# Properties predicted by machine learning for real and hypothetical materials

## Ga2InBa2Sb4 (C2/m, #12), Ga and Ba on each other's sites, charge: 0
ML-r²SCAN+rVV10 results
swap energy ΔE_swap for two nearby atoms: 1.81 eV

## SrSb4Zn8 (I4/mmm, #139), Sb and Zn on each other's sites, charge: 0
ML-r²SCAN results
swap energy ΔE_swap for two nearby atoms: 1.46 eV

## LaCu4GeAs2 (P4/nmm), Cu and Ge on each other's sites, charge: 0
ML-r²SCAN results
swap energy ΔE_swap for two nearby atoms: 1.38 eV

## Pd3Te4 (R-3m, #166), Pd and Te on each other's sites, charge: 0
ML-r²SCAN+rVV10 results
swap energy ΔE_swap for two nearby atoms: 2.00 eV

## Cr4Ta2Si5 (Ibam, #72), Cr and Ta on each other's sites, charge: 0
ML-r²SCAN results
swap energy ΔE_swap for two nearby atoms: 0.47 eV

## Al11Fe4 (P2, #3), Al and Fe on each other's sites, charge: 0
ML-r²SCAN results
swap energy ΔE_swap for two nearby atoms: 1.14 eV

## ZrGdLa3Cl4O6 (Pmm2, #25), La and Cl on each other's sites, charge: 0
ML-r²SCAN results
swap energy ΔE_swap for two nearby atoms: 6.07 eV

## Hf3B (P-3m1, #164), B and Hf on each other's sites, charge: 0
ML-r²SCAN results
swap energy ΔE_swap for two nearby atoms: 5.73 eV

## Zn5CoTi6 (Immm, #71), Co and Ti on each other's sites, charge: 0
ML-r²SCAN results
swap energy ΔE_swap for two nearby atoms: 0.71 eV

## tantalum digermanide (Cmcm, #63), Ge and Ta on each other's sites, charge: 0
ML-r²SCAN results
swap energy ΔE_swap for two nearby atoms: 3.50 eV

## Sr2CoSi2O7 (P-421m), Co and Si on each other's sites, charge: 0
ML-r²SCAN+U results
swap energy ΔE_swap for two nearby atoms: 2.28 eV

## Sc4SiSb2Te (I-42m, #121), Sb and Te on each other's sites, charge: 0
ML-r²SCAN+rVV10 results
swap energy ΔE_swap for two nearby atoms: -0.07 eV